About these data: all values are estimated by a machine-learned model of the named method and are neither calculated nor measured. Some random noise has been added.

In this work, the segregation energy (dopant energy at the best interface site minus that inside the semiconductor) for the Be_Si substitutional defect at the plane of contact between ScZn12 (relaxed from COD 1527690) and silicon (111) (remark: an idealized interface) at the ML-predicted r2SCAN level is -1.5 eV.
What does ML-predicted r2SCAN give for the interface segregation energy (lowest-energy interface site minus semiconductor bulk site) of LaGa2 on silicon (110) with the Mo interstitial at the interface (remark: an idealized interface)? about -2.19 eV.
Evaluating the energy of segregation (dopant at the optimal interface site minus dopant in the semiconductor) for interstitial Ta at the boundary between germanium (100) and a film of ZrNi3 (remark: an idealized interface) with ML-predicted r2SCAN gives -2.5 eV.
At the ML-predicted r2SCAN level, the interfacial segregation energy for an interstitial Cr atom at the a-Ba0.8La0.2O1.1/silicon (100) interface (remark: an idealized interface; a learned potential made the glass) is -0.53 eV.
ML-predicted r2SCAN puts the best-site segregation energy (interface minus semiconductor interior) for Hf at an interstitial site at the interface of Er3Si5 on silicon (110) (remark: an idealized interface) at about -2.4 eV.
This section concerns substitutional Sb at an interface site in the cobalt disilicide/silicon (111) stack (remark: an idealized interface), whose interface segregation energy in ML-predicted r2SCAN is -1.0 eV.
We report the ML-predicted r2SCAN interface segregation energy (referenced to the dopant inside the semiconductor, negative if the best interface site attracts it) for the Ga-on-Ge substitution at the interface between molybdenum disilicide and germanium (100) (remark: an idealized interface) as about -0.3 eV.
The ML-predicted r2SCAN data give the segregation energy (energy change on moving the dopant from inside the semiconductor to its most stable interface site) for the Hf_i defect at the plane of contact between a-Y0.9Hf0.1O1.55 and SiGe3 (001) (remark: an idealized interface; a learned potential made the glass) as -4.63 eV.
Question: For the Se-on-Si substitution placed at the trichromium silicide-on-silicon (100) interface (remark: an idealized interface), what is the minimum segregation energy (interface minus semiconductor interior, at the most favourable site) in ML-predicted r2SCAN? Answer: -1.62 eV.
The ML-predicted r2SCAN data give the interface segregation energy (referenced to the dopant inside the semiconductor, negative if the best interface site attracts it) for interstitial Al at the Au2Ga/silicon (100) interface (remark: an idealized interface) as -2.74 eV.
Here the solute segregation energy (energy with the dopant at its preferred interface site less that with it in the semiconductor) for the Cl_i defect placed at the calcium-on-SiGe (100) interface (remark: an idealized interface) is given by ML-predicted r2SCAN as -6.6 eV.
As for the B_Si substitutional defect at the junction of YZn (relaxed from COD 1541248) and silicon (100) (remark: an idealized interface), the segregation energy with ML-predicted r2SCAN comes out at -1.1 eV.
As for the a-HfSiO4/silicon (100) heterointerface hosting Ag at an interstitial site (remark: an idealized interface; a learned potential made the glass), the interface segregation energy (referenced to the dopant inside the semiconductor, negative if the best interface site attracts it) with ML-predicted r2SCAN comes out at about -0.8 eV.
With ML-predicted r2SCAN, the segregation energy per dopant atom for interstitial Pt at the interface of ytterbium on silicon (111) (remark: an idealized interface) is -3.1 eV.
